Surrogate-model predictions for possibly hypothetical materials.

Q: What does ML-r²SCAN give for W3Nb2Co2 in C2/m?
A: The degree of transport spin polarisation is -4 %.

Q: What does ML-r²SCAN+U give for K$_{2}$MgV$_{3}$F$_{12}$ in C2/m, no. 12?
A: The degree of transport spin polarisation is 100 %.

Q: What does ML-r²SCAN give for Sr5Fe in C2/m?
A: The degree of transport spin polarisation is 15 %.

Q: What does ML-r²SCAN give for Ce7PrInNi8Au7 in P4/mmm (remark: 4f moments left out)?
A: The degree of transport spin polarisation is -27 %.

Q: What does ML-r²SCAN+U give for RbTi3Si2O(VO4)6 in P-31c?
A: The degree of transport spin polarisation is 100 %.

Q: What does ML-r²SCAN give for Mg$_{2}$Mn$_{3}$AlS$_{8}$ in C2/m, no. 12?
A: The degree of transport spin polarisation is 97 %.

Q: What does ML-r²SCAN give for HfTaCrMg in F$\bar{4}$3m, no. 216?
A: The degree of transport spin polarisation is -50 %.

Q: What does ML-r²SCAN give for LaFe$_{5}$ in P6/mmm, no. 191?
A: The degree of transport spin polarisation is 39 %.

Task: estimate the ML-r²SCAN result for Nb$_{2}$Mo$_{3}$Sc$_{2}$ in C2/m, no. 12.
Answer: degree of transport spin polarisation 3 %

Task: estimate the ML-r²SCAN result for Li$_{2}$NiP in I$\bar{4}$, no. 82.
Answer: degree of transport spin polarisation 9 %

Q: What does ML-r²SCAN give for Sc$_{3}$Ru$_{3}$Si in Imm2, no. 44?
A: The degree of transport spin polarisation is 5 %.

Q: What does ML-r²SCAN give for In2ReBiSbO7 in Pm?
A: The degree of transport spin polarisation is 1 %.